Estimates from a network trained on simulations for possibly hypothetical materials:

1. Al7BN8 (space group Cm), sodium interstitial: an ML model of the study of a defect (r²SCAN, against HSE06's band edges) (remark: further charges may be stable) energy of formation of the defect with the Fermi energy at the gap centre, in the growth limit that favours it 2.82 eV
2. Ti4Ca3MgO12 (space group P4/mmm), oxygen self-interstitial: an ML model of the study of a defect (r²SCAN, against HSE06's band edges) (remark: further charges may be stable) energy of formation of the defect with the Fermi energy at the gap centre, in the growth limit that favours it 2.42 eV